Estimated by a model fitted to DFT

TaSe$_3$(001) (P2$_1$/m)/KHoS$_2$(0001) (R$\bar{3}$m) | ML-estimated r2SCAN+rVV10 (remark: this method failed a lab check: work of separation) | W$_{sep}$: 0.34 J/m^2
Nb$_3$Se$_4$(11$\bar{2}$0) (P6$_3$/m)/SiO$_2$(110) (I$\bar{4}$2d) | ML-estimated r2SCAN+rVV10 (remark: this method failed a lab check: work of separation) | W$_{sep}$: 1.16 J/m^2
P213 CoSi(100) on Ibam Ba2ZnSb2(010) | ML-estimated r2SCAN+rVV10 (remark: this method failed a lab check: work of separation) | W$_{sep}$: 1.15 J/m^2
CoAl(110) on WO3(010) (monoclinic tungsten trioxide structure) | ML-estimated r2SCAN+rVV10 (remark: this method failed a lab check: a work of adhesion's change between two substrates) | W$_{sep}$: 1.03 J/m^2
WP$_2$(021) (Cmc2$_1$)/CuSe$_2$(010) (Pnnm) | ML-estimated r2SCAN+rVV10 | W$_{sep}$: 0.63 J/m^2
Pm-3m CoAl(110) on Cmcm CrB(021) | ML-estimated r2SCAN+rVV10 | W$_{sep}$: 4.94 J/m^2
Co$_2$FeAl(111) (Fm$\bar{3}$m)/TiO$_2$(101) (P4$_2$/mnm) | ML-estimated r2SCAN+rVV10 (remark: this method failed a lab check: work of separation) | W$_{sep}$: 1.92 J/m^2
SrHg(111) (Pm$\bar{3}$m)/TaRu(101) (P4/mmm) | ML-estimated r2SCAN+rVV10 | W$_{sep}$: 2.15 J/m^2
YF$_3$(010) (Pnma)/SiB$_3$(010) (Imma) | ML-estimated r2SCAN+rVV10 | W$_{sep}$: 0.58 J/m^2
Fd-3m Bi2Ir2O7(111) on P42/nmc HfO2(101) | ML-estimated r2SCAN+rVV10 (remark: this method failed a lab check: work of separation) | W$_{sep}$: 2.5 J/m^2
WSi$_2$(110) (I4/mmm)/TiSe$_2$(0001) (P$\bar{3}$m1) | ML-estimated r2SCAN+rVV10 | W$_{sep}$: 0.95 J/m^2
TiSi$_2$(001) (Fddd)/Mg(10$\bar{1}$0) (P6$_3$/mmc) | ML-estimated r2SCAN+rVV10 | W$_{sep}$: 1.69 J/m^2
ThN(111) (Fm$\bar{3}$m)/MoO$_3$(100) (Pnma) | ML-estimated r2SCAN+rVV10 (remark: this method failed a lab check: work of separation) | W$_{sep}$: 5.53 J/m^2
BaMoO$_3$(111) (Pm$\bar{3}$m)/Mo$_3$Al$_2$C(100) (P4$_1$32) | ML-estimated r2SCAN+rVV10 | W$_{sep}$: 3.38 J/m^2
TaAs(103) (I4$_1$md)/Au(100) (Fm$\bar{3}$m) | ML-estimated r2SCAN+rVV10 | W$_{sep}$: 1.92 J/m^2
ScSi(111) (Cmcm)/Cr$_3$Si(100) (Pm$\bar{3}$n) | ML-estimated r2SCAN+rVV10 | W$_{sep}$: 3.49 J/m^2
Dy(10$\bar{1}$0) (P6$_3$/mmc)/CaO(100) (Fm$\bar{3}$m) | ML-estimated r2SCAN+rVV10 (remark: this method failed a lab check: work of separation) | W$_{sep}$: 0.95 J/m^2
V$_2$AlC(0001) (P6$_3$/mmc)/Rb$_2$HgO$_2$(101) (I4/mmm) | ML-estimated r2SCAN+rVV10 (remark: this method failed a lab check: work of separation) | W$_{sep}$: 2.64 J/m^2
TaN(10$\bar{1}$0) (P$\bar{6}$m2)/SrZn$_2$P$_2$(0001) (P$\bar{3}$m1) | ML-estimated r2SCAN+rVV10 (remark: this method failed a lab check: work of separation) | W$_{sep}$: 0.67 J/m^2
BiPO$_4$(10$\bar{1}$0) (P3$_1$21)/BaNiF$_6$(11$\bar{2}$0) (R$\bar{3}$m) | ML-estimated r2SCAN+rVV10 | W$_{sep}$: 0.27 J/m^2
Hf(10$\bar{1}$1) (P6$_3$/mmc)/PbTi$_3$O$_7$(001) (P2$_1$/m) | ML-estimated r2SCAN+rVV10 (remark: this method failed a lab check: work of separation) | W$_{sep}$: 3.14 J/m^2
ZrC(100) (Fm$\bar{3}$m)/AgInO$_2$(01$\bar{1}$2) (R$\bar{3}$m) | ML-estimated r2SCAN+rVV10 (remark: this method failed a lab check: work of separation) | W$_{sep}$: 2.02 J/m^2
Sc$_3$InN(100) (Pm$\bar{3}$m)/AgYTe$_2$(001) (P$\bar{4}$2$_1$m) | ML-estimated r2SCAN+rVV10 (remark: this method failed a lab check: work of separation) | W$_{sep}$: 1.5 J/m^2
Pm-3m TbZn(111) on P63/mmc Hf(0001) | ML-estimated r2SCAN+rVV10 | W$_{sep}$: 2.9 J/m^2